Rough figures, taken from calculations and perturbed at random.

We consider B on Si's site next to vanadium (V, which isn't a vacancy) on Si's site in 4H-SiC (P63mc), for which the approximate HSE06 pair binding energy for neutral pair from neutral constituents (positive = bound) is 1.5 eV.
The entry for single-layer ZrS₂/Pt(110) (remark: the sheet didn't stay whole; this method failed a lab check: a barrier's change between two contacts, against spectra) records the approximate r2SCAN+rVV10 with HSE06 band edges ΦBn as about 0.70 eV.
The approximate r²SCAN data give the solute-vacancy binding energy (positive = attractive) for migration of the Mg_{Pt}–V_{Pt} pair in Pt as -0.06 eV.
Note that the approximate HSE06 pair binding energy for neutral pair from neutral constituents (positive = bound) for the V_{In}–Ga_{Zn} complex in InGaZnO₄ (P2/m, ordered alloy structure) (remark: Ga_Zn–v_In(0) can rearrange into a lower defect; Ga_Zn–v_In can rearrange into a lower defect; the host may rearrange around v_In(0)) is 2.01 eV.
We report the approximate r²SCAN acceptor ionization energy (−/0) for P on Se's site next to Ta on W's site in 2H-WSe2 (P63/mmc) as about 0.58 eV.
For the ε(0/2+) − Ev for the Hᵢ–Sb_{Ge} complex in rutile GeO₂ (P4₂/mnm) (remark: at or just beyond a band edge in HSE06), the approximate r²SCAN value is about 3.32 eV.
In approximate HSE06, the Ec − ε(0/2+) associated with the Hᵢ–F_{O} complex in rutile GeO₂ (remark: at or just beyond a band edge in HSE06) is -0.24 eV.
For crystalline AlTi on top of HfO₂ (remark: a learned potential made the glass), the unrelaxed work of separation expected from approximate r²SCAN is 3.08 J/m².
Checked the approximate HSE06 ε(4−/3−) − Ev for the V_{Zr}–V_{O} complex in ordered Hf₀.₅Zr₀.₅O₂ (Pc, ordered alloy structure) and got 5.07 eV.
Within approximate HSE06, the pair binding energy for neutral pair from neutral constituents (positive = bound) for the In_{Ga}–In_{Ga} complex in monoclinic Ga₂O₃ comes to about -0.2 eV.
The migration barrier along [0 0 1] obtained with approximate r²SCAN for interstitial Ga diffusion in Si₂N₂O (Cmc2₁, orthorhombic, q=+1) is about 0.70 eV.
